Calculated results with some random noise added

Q: What does approximate HSE06 give for Na at a site normally held by Cu directly beside H at an interstitial site in cuprite Cu2O (remark: Na_Cu–H_i(-1) is lower with its parts further apart)?
A: The 0/-1 level, VBM-referenced is 1.31 eV.

Task: estimate the approximate HSE06 result for a complex of the Zn-on-Sn substitution and Sb at a site normally held by Sn at nearest-neighbour separation in rutile SnO2.
Answer: transition level above valence band (0/-1) 1.01 eV

Q: What does approximate HSE06 give for a nearest-neighbor pair of Mg on the Hf site and La replacing a Zr atom in HfZrO4 (Pc) (an ordered alloy) (remark: the host may rearrange around La_Zr–Mg_Hf(+1); the host may rearrange around La_Zr–Mg_Hf(0))?
A: The (+1/0) level measured from the valence band maximum is 0.62 eV.

Q: What does approximate HSE06 give for Hf substituting for Si in the first coordination shell of a single N vacancy in beta-Si3N4?
A: The binding energy (positive if they attract) (Hf_Si(0) + v_N(+1) → Hf_Si–v_N(+1)) is 1.38 eV.

Q: What does approximate HSE06 give for scandium on the hafnium site paired with a tantalum atom occupying a hafnium site in polar orthorhombic HfO2?
A: The 0/-1 thermodynamic level (from VBM) is 4.84 eV.

Task: estimate the approximate HSE06 result for Y replacing a Zr atom beside substitutional Mg on the Zr sublattice in monoclinic ZrO2 (remark: the host may rearrange around Mg_Zr–Y_Zr(+1)).
Answer: +1/0 charge-state transition energy above the VBM 0.44 eV

Q: What does approximate HSE06 give for a complex of tin on the silicon site and a hydrogen interstitial in alpha-quartz SiO2 (P3221)?
A: The binding energy evaluated at the conduction band's bottom is 0.41 eV.

Task: estimate the approximate HSE06 result for a single Li atom replacing Ga with a single Ca atom replacing Ga as its nearest neighbour in wurtzite GaN (remark: the host may rearrange around Ca_Ga–Li_Ga(0)).
Answer: association energy for Ca_Ga(0) + Li_Ga(0) → Ca_Ga–Li_Ga(0) 1.73 eV

Task: estimate the approximate HSE06 result for C on P's site next to Zn on In's site in zinc-blende InP (F-43m).
Answer: equilibrium binding energy at mid-gap -0.67 eV

Task: estimate the approximate HSE06 result for the Ca_Ga-H_i pair in monoclinic Ga2O3.
Answer: energy released by the reaction Ca_Ga(0) + H_i(+1) → Ca_Ga–H_i(+1) 0.02 eV

Task: estimate the approximate HSE06 result for a complex of B at a site normally held by C and the Mg_C substitutional defect at nearest-neighbour separation in C (Fd-3m).
Answer: neutral complex dissociation energy 3.03 eV

Q: What does approximate HSE06 give for interstitial H next to interstitial H in sinoite (Si2N2O)?
A: The location of ε(+2/0) above the valence band edge is 1.65 eV.